interface between RuW and amorphous Al2O3, with 4.5 interfacial O atoms per nm²; ML-r2SCAN (remark: a learned potential made the glass; this method failed a lab check); WF_eff 4.80 eV
amorphous B62O30Si8 (ρ = 2.369 g/cm³); ML-r2SCAN (remark: a learned potential made the glass); static relative permittivity 11.4
BiBr2Cl (C2/m, no. 12); ML-r2SCAN+rVV10; effective mass of holes 1.87 m_e
ordered CdTe0.75Se0.25 (Pmm2, no. 25), As atom occupying a Te lattice site; an ML model of the study of a defect (r2SCAN+rVV10, against HSE06's band edges, with one trapped carrier's self-interaction removed) (remark: further charges may be stable); E_form (mid-gap Fermi level, growth conditions favoring the defect) 0.56 eV
Sr2OCl2 (Ibam, no. 72), (010) facet; ML-r2SCAN; E_surf 0.33 J m-2
V3CrBa4O12 (P-1, no. 2); ML-r2SCAN+U (remark: without LO-TO splitting); highest phonon wavenumber at q = 0 (without LO–TO splitting) 784 cm^-1
YbTm2S4 (Pnma, no. 62); ML-r2SCAN; ΔHf -2.41 eV/atom
NaRhO2(10-14) (R-3m) grown on GaSb(110) (F-43m); ML-r2SCAN+rVV10 (remark: this method failed a lab check); ideal work of separation (W_sep) 1.04 J m-2